These calculated values have been blurred a little, so none is exact

With approximate HSE06, we obtain for the (B_Si–N_O) defect complex in α-quartz SiO2 a complex binding energy ((B_Si–N_O)⁻ from B_Si⁻ + N_O⁰, positive means attraction) of 0.04 eV.
With approximate HSE06, we obtain for the (Lu_Hf–Sc_Hf) defect complex in monoclinic HfO2 (remark: the host may rearrange around Lu_Hf–Sc_Hf(+2); the host may rearrange around Sc_Hf(+1)) a complex binding energy ((Lu_Hf–Sc_Hf)²⁺ from Lu_Hf⁺ + Sc_Hf⁺, positive means attraction) of 0.52 eV.
With approximate HSE06, we obtain for the (Mg_Ga–Zn_Ga) defect complex in GaAs (remark: Mg_Ga–Zn_Ga(-1) may not be converged) a complex binding energy ((Mg_Ga–Zn_Ga)⁻ from Mg_Ga⁻ + Zn_Ga⁻ + h⁺, positive means attraction) of -0.08 eV.
With approximate HSE06, we obtain for a defect pair of substitutional Cl on the C site and substitutional vanadium on the Si site in 4H-SiC a complex binding energy (neutral pair from neutral constituents, positive means attraction) of 2.06 eV.
With approximate HSE06, we obtain for Zn on Al's site next to a vacancy of N in wurtzite AlN in P63mc a complex binding energy (neutral pair from neutral constituents, positive means attraction) of 4.9 eV.
With approximate HSE06, we obtain for Al on Si's site next to Mg on Si's site in beta-Si3N4 in P63/m a complex binding energy (neutral pair from neutral constituents, positive means attraction) of 0.77 eV.
With approximate HSE06, we obtain for the (Si_Ga–O_i) defect complex in β-Ga2O3 a complex binding energy (Fermi energy at mid-gap, positive means attraction) of 0.24 eV.
Calculations on the (La_Hf–Si_Hf) defect complex in HfZrO4 in Pc (an ordered alloy) with approximate HSE06 yield a complex binding energy ((La_Hf–Si_Hf)⁰ from La_Hf⁻ + Si_Hf⁺, positive means attraction) of 0.22 eV.
Calculations on the (Ge_In–F_i) defect complex in cubic In2O3 with approximate HSE06 (remark: Ge_In–F_i can rearrange into a lower defect; F_i can rearrange into a lower defect) yield a complex binding energy (neutral pair from neutral constituents, positive means attraction) of 1.84 eV.
Calculations on the (F_O–Mg_Al) defect complex in rhombohedral LaAlO3 in R-3c with approximate HSE06 yield a complex binding energy ((F_O–Mg_Al)⁰ from F_O⁺ + Mg_Al⁻, positive means attraction) of -0.06 eV.
With approximate HSE06, we obtain for interstitial C next to interstitial F in diamond cubic Si in Fd-3m a complex binding energy ((C_i–F_i)⁻ from C_i⁰ + F_i⁻, positive means attraction) of 1.94 eV.
Calculations on the (Si_Hf–V_O) defect complex in hafnon (HfSiO4) with approximate HSE06 yield a complex binding energy ((Si_Hf–V_O)²⁺ from Si_Hf⁰ + V_O²⁺, positive means attraction) of 1.41 eV.
With approximate HSE06, we obtain for the (C_Al–Mg_Al) defect complex in alpha-Al2O3 in R-3c a complex binding energy (neutral pair from neutral constituents, positive means attraction) of 4.87 eV.
With approximate HSE06, we obtain for the (Mg_Zn–V_O) defect complex in InGaZnO4 in P2/m (an ordered alloy) a complex binding energy (neutral pair from neutral constituents, positive means attraction) of -0.05 eV.
Calculations on the (Ge_C–H_i) defect complex in cubic diamond (C) with approximate HSE06 yield a complex binding energy ((Ge_C–H_i)⁻ from Ge_C⁰ + H_i⁻, positive means attraction) of -0.09 eV.
With approximate HSE06, we obtain for the (Al_La–O_i) defect complex in A-type La2O3 a complex binding energy ((Al_La–O_i)⁰ from Al_La⁰ + O_i⁰, positive means attraction) of 0.27 eV.